Estimates for ideal, clean interfaces

* hexagonal Nb3S4 (11-20) on cubic GaAs (110): ML-predicted r2SCAN+rVV10 (remark: this method failed a lab check: work of separation) W_sep 0.42 J m-2
* P6/mmm YCu5(0001) on Fm-3m ThP(100): ML-predicted r2SCAN+rVV10 W_sep 2.17 J m-2
* R-3m RbDyO2(0001) on Pm-3m CsCl(100): ML-predicted r2SCAN+rVV10 W_sep 0.28 J m-2
* hexagonal Cd (10-11) on hexagonal TaB2 (0001): ML-predicted r2SCAN+rVV10 W_sep 2.98 J m-2
* body-centered cubic Nb (110) on monoclinic ScTaO4 (010): ML-predicted r2SCAN+rVV10 (remark: this method failed a lab check: work of separation) W_sep 1.82 J m-2
* cubic FeNi3 (110) on monoclinic SrBi2O4 (100): ML-predicted r2SCAN+rVV10 (remark: this method failed a lab check: work of separation) W_sep 1.33 J m-2
* Ni (001) bonded to andalusite-type Al2SiO5 (001): ML-predicted r2SCAN+rVV10 (remark: this method failed a lab check: a work of adhesion's change between two substrates) W_sep 1.2 J m-2
* AlB2-type ThNi2 (0001) on face-centered cubic Au (110): ML-predicted r2SCAN+rVV10 W_sep 3.32 J m-2
* cubic Ir (110) on tetragonal Cu2ZnGeS4 (110): ML-predicted r2SCAN+rVV10 (remark: this method failed a lab check: work of separation) W_sep 1.97 J m-2
* tetragonal Zr9S2 (001) on cubic AgSbF6 (100): ML-predicted r2SCAN+rVV10 (remark: this method failed a lab check: work of separation) W_sep 4.36 J m-2
* cubic HfW2 (110) on cubic TiN (100): ML-predicted r2SCAN+rVV10 W_sep 3.18 J m-2
* cubic TmMg (100) on orthorhombic Pb2OClF (010): ML-predicted r2SCAN+rVV10 (remark: this method failed a lab check: work of separation) W_sep 1.75 J m-2